# Neural-network predictions (not simulated directly)

Calculations on a neutral vacancy on the C sublattice (V_C) in monoclinic C4 Pa1 Th3 in C2/m (C-rich chemical potentials) with ML-r2SCAN yield a defect formation enthalpy ΔH_f of 0.93 eV.

With ML-r2SCAN+rVV10 with HSE06 band edges, we obtain for a film of Cu2GeS3(010) on Ga2AsP(100) [zincblende (110)] a VBO (film − the substrate) of 0.12 eV.

With ML-r2SCAN, we obtain for Sr6Li5Cu4W3O22 in C2/m a ΔH_f of -2.32 eV atom⁻¹.

With ML-HSE06, we obtain for monoclinic Cs1 K2 O6 Rb1 Se2 in Cc an estimated bandgap energy of 5.67 eV.

With ML-r2SCAN, we obtain for Ho2GaSi in P21/m a modulus of elasticity in shear of 64 GPa.

Calculations on tetragonal Au2 Cu2 S4 Ti1 in P42/mcm with ML-r2SCAN yield an estimated bandgap energy of 1.24 eV.

Calculations on amorphous Nb-H (17 at.% H, balance Nb, density 2.246 g/cm³) with ML-r2SCAN+rVV10 (remark: a learned potential made the glass) yield a formation energy of 0.15 eV atom⁻¹.

Calculations on amorphous Ti82Hf18 oxide with ML-r2SCAN+rVV10 (remark: a learned potential made the glass) yield an E of 129 GPa.

With ML-DD-RSH-CAM with spin-orbit coupling, we obtain for CoBO2 in Amm2 an estimated bandgap energy of 3.19 eV.

With ML-r2SCAN+rVV10, we obtain for orthorhombic Au1 S4 Sc6 in Cmcm a ħω_p of 2.60 eV.

Calculations on amorphous zinc scandium oxide (Sc/(Zn+Sc) = 0.44) with ML-r2SCAN+rVV10 (remark: a learned potential made the glass) yield a density of 4.73 g/cm³.

Calculations on rhombohedral Cu18 Eu6 O28 Pb4 V3 in R-3m with ML-r2SCAN+U yield an estimated bandgap energy of 0.00 eV.